## Ru2P/β-Ga2O3(001) Schottky junction
ML-r2SCAN with HSE06 band edges results
remark: this method failed a lab check
electron barrier height: 0.91 eV

## tetragonal PbClF(001)/tetragonal AlInP2(100) [zincblende (110)] heterojunction
ML-r2SCAN+rVV10 with HSE06 band edges results
band offset VBM(PbClF) − VBM(AlInP2): -2.62 eV

## BiLi7Se2 (103) surface (space group I4/mmm), from the bulk band edges
ML-r²SCAN results
ionisation energy: 3.18 eV

## Hf2PdS4 (space group C2/m)
ML-r²SCAN results
mh*: 0.65 m0

## Rb2Ni17 (space group R-3m), (0001) surface
ML-r²SCAN results
work function: 2.29 eV

## La8P3OSe4 (space group R-3m)
ML-r2SCAN+rVV10 results
Drude plasma frequency: 3.07 eV

## Rb2GeS3 (space group C2/m), missing S atom, under the most favorable growth conditions for the defect
ML-r2SCAN with HSE06 band edges results
remark: further charges may be stable
E_form (EF at midgap): 0.85 eV

## Fe2AgBrCl2F3 (space group P1)
ML-r2SCAN+U+rVV10 results
ΔEf: -1.55 eV per atom

## amorphous In57Zn30Ge7Ga6 oxide
ML-r2SCAN+rVV10 results
remark: a learned potential made the glass
mass density: 6.32 g/cc

## CsFrN14O2 (space group P2/m)
ML-r²SCAN results
remark: without LO-TO splitting
maximum zone-center phonon frequency (no LO-TO splitting): 2255 cm^-1

## C10H18N2O6Hg2 (space group P21/c)
ML-r2SCAN+rVV10 results
ΔEf: -0.39 eV per atom

## amorphous Hf70Ti16Ta14 oxide
ML-r2SCAN with HSE06's shift results
remark: a learned potential made the glass; this method failed a lab check
predicted optical gap E_opt from Tauc extrapolation: 4.39 eV

## GeTe3O8 (space group Ia-3)
ML-r²SCAN results
me*: 1.36 m0

## Pd5YGa4 (space group P4/mmm)
ML-r²SCAN results
rigidity modulus: 36.6 GPa

## C18H24F12N8NiAs2 (space group P-1)
ML-r2SCAN+rVV10 results
ΔEf: -0.61 eV per atom

## InSc2S4 (space group C2/m), Sn at the In position
ML-r2SCAN with HSE06 band edges results
remark: further charges may be stable
ε(0/+) − Ev: 1.31 eV